Surrogate-model predictions for possibly hypothetical materials.

ML-r2SCAN meta-GGA gives amorphous As0.14Sb0.68P0.18 (remark: a learned potential made the glass) a static dielectric constant of 38.
an ML model of the study of adsorption in HSE06+D4 (starting from r2SCAN's structures) predicts that a (11-22)-oriented hexagonal GaPrSi surface in P-6m2 has an E_ads(H) from HSE06+D4 of -0.4 eV.